Estimates from a network trained on simulations for possibly hypothetical materials:

Within ML-r2SCAN+rVV10, InAuSe2 in P42/m is found to have a hole mass of 0.93 m_e.

Within ML-HSE, substitutional Al on the Sn site in SnCdAsP in Cc (remark: further charges may be stable) is found to have a transition level above valence band (0/-1) of 0.02 eV.